Estimates, from a fitted model

# ML-estimated electronic permittivity
KErAs$_2$S$_7$ (C2) is 5.3
C$_{0.5}$Sn$_{0.5}$ is 9
Na4Sc2S5 is 4.8
SnPb$_2$O$_4$ is 5.1
EuZn11As8 is 14
Nd$_6$O$_{31}$S$_2$Zr$_8$ is 4.0
silver monohydride is 7.6
CoBi$_2$S$_4$ is 12